orthorhombic B1 Na4 Pt2 Ta3 in Amm2 by ML-r²SCAN -> elastic modulus c66 31.2 GPa